Task: estimate the ML-r2SCAN with hybrid band edges result for an a-Si0.8Ta0.2O1.8N0.2/4H-SiC stack (remark: a learned potential made the glass; this method failed a lab check).
Answer: electron barrier height 1.73 eV

Task: estimate the ML-r2SCAN with hybrid band edges result for an a-Y0.7Sc0.3O1.5/GaN stack (remark: a learned potential made the glass; this method failed a lab check).
Answer: electron barrier height 1.47 eV

Q: What does ML-r2SCAN with hybrid band edges give for amorphous Sc0.7Si0.3O1P0.43 on GaN (remark: a learned potential made the glass; this method failed a lab check)?
A: The electron barrier height is 1.72 eV.

Task: estimate the ML-r2SCAN with hybrid band edges result for amorphous Sc2O3 on monolayer WS2 (remark: a learned potential made the glass; this method failed a lab check).
Answer: electron barrier height 2.37 eV

Task: estimate the ML-r2SCAN with hybrid band edges result for amorphous In0.8Er0.2O1.5 on SiGe (remark: a learned potential made the glass; this method failed a lab check; 4f levels left out).
Answer: electron barrier height -0.83 eV

Task: estimate the ML-r2SCAN with hybrid band edges result for an a-Hf0.8Al0.2O1.9/InGaP2 stack (remark: a learned potential made the glass; this method failed a lab check).
Answer: electron barrier height 2.13 eV

Q: What does ML-r2SCAN with hybrid band edges give for an a-Ba0.8B0.2O1.1/4H-SiC stack (remark: a learned potential made the glass; this method failed a lab check)?
A: The electron barrier height is -0.22 eV.

Q: What does ML-r2SCAN with hybrid band edges give for an a-Si0.6Hf0.4O1.45N0.36/GaP stack (remark: a learned potential made the glass; this method failed a lab check)?
A: The electron barrier height is 2.12 eV.

Task: estimate the ML-r2SCAN with hybrid band edges result for amorphous B0.7Al0.3O1.5 on GaN (remark: a learned potential made the glass; this method failed a lab check).
Answer: electron barrier height 4.30 eV

Task: estimate the ML-r2SCAN with hybrid band edges result for an a-Er0.7Si0.3O1.65/4H-SiC stack (remark: a learned potential made the glass; this method failed a lab check; 4f levels left out).
Answer: electron barrier height 1.04 eV

Task: estimate the ML-r2SCAN with hybrid band edges result for an a-Ga0.7P0.3O1.8/GaN stack (remark: a learned potential made the glass; this method failed a lab check).
Answer: electron barrier height 1.77 eV

Task: estimate the ML-r2SCAN with hybrid band edges result for amorphous Ge0.6Si0.4O2 on Ge (remark: a learned potential made the glass; this method failed a lab check).
Answer: electron barrier height 2.45 eV

Task: estimate the ML-r2SCAN with hybrid band edges result for amorphous Y2O3 on monolayer MoS2 (remark: a learned potential made the glass; this method failed a lab check).
Answer: electron barrier height 3.39 eV

Task: estimate the ML-r2SCAN with hybrid band edges result for amorphous Mg0.7Ti0.3O1.3 on GaN (remark: a learned potential made the glass; this method failed a lab check).
Answer: electron barrier height 1.23 eV

Task: estimate the ML-r2SCAN with hybrid band edges result for an a-Si0.9Ti0.1O1.71N0.19/Si stack (remark: a learned potential made the glass; this method failed a lab check).
Answer: electron barrier height 1.91 eV

Task: estimate the ML-r2SCAN with hybrid band edges result for amorphous Be0.8Y0.2O1.1 on InSb (remark: a learned potential made the glass; this method failed a lab check).
Answer: electron barrier height 3.99 eV